At the ML-DFT-r2SCAN level, ordered MgTiSb₁.₅As₀.₅ in R3m, #160 shows a predicted band gap of 0.00 eV.
At the ML-DFT-r2SCAN level, Ti₂CuN in I4mm, #107 shows a predicted band gap of 0.00 eV.
According to ML-DFT-r2SCAN, TiNbMg₂ in P4/mmm, #123 has a predicted band gap of 0.00 eV.
At the ML-DFT-r2SCAN level, K2HfSi3O9 in P63/m shows a predicted band gap of 5.65 eV.
At the ML-r²SCAN+rVV10 level, Cu₃PSe₃S in P-1, #2 shows a predicted band gap of 0.66 eV.
At the ML-DFT-r2SCAN level, Co₃Rh₂Pt in Cmcm, #63 shows a predicted band gap of 0.00 eV.
At the ML-DFT-r2SCAN level, Bi₄Zr₉O₁₈ in P-1, #2 shows a predicted band gap of 0.00 eV.
At the ML-r²SCAN+rVV10 level, YMgSnP3 in R3m shows a predicted band gap of 0.27 eV.